# Machine-learning estimates for real and hypothetical materials (not calculations)

Within ML-r²SCAN+rVV10, CaTlOBr [R3m] is found to have a me* of 0.65 m₀.

CrTm3O6 [R-3] was studied in ML-r2SCAN, where its me* equals 4.6 m₀.

Within ML-r²SCAN+rVV10, C9H14FCl3 [P-1] is found to have a me* of 4.6 m₀.

strontium yttrium oxide (SrY2O4) [Cmcm] was studied in ML-r2SCAN, where its me* equals 0.70 m₀.

Within ML-r2SCAN, Sc2SeO6 [P321] is found to have a me* of 0.96 m₀.

ZnBeSi2P4 [Cmc21] was studied in ML-r²SCAN+rVV10, without spin-orbit coupling, over all directions, where its me* equals 0.40 m₀.

C12H11N3O4 [P21] was studied in ML-r2SCAN, where its me* equals 9.9 m₀.

NpSc2Li3Se6 [C2/m] was studied in ML-r2SCAN, where its me* equals 0.58 m₀.